Values estimated by a neural network for possibly hypothetical materials.

At the ML-r²SCAN level, a dilute Ni solute in Ir (Fm-3m) shows a heat of solution ΔH_sol from the pure element of 0.2 eV. According to ML-r²SCAN, an isolated Cr solute atom in Au has a heat of solution ΔH_sol from the pure element of -0.3 eV. According to ML-r²SCAN, an isolated Mo solute atom in Nb has a heat of solution ΔH_sol from the pure element of -0.3 eV. According to ML-r²SCAN, an isolated Nb solute atom in Al (I4/mmm) has a heat of solution ΔH_sol from the pure element of -1.1 eV.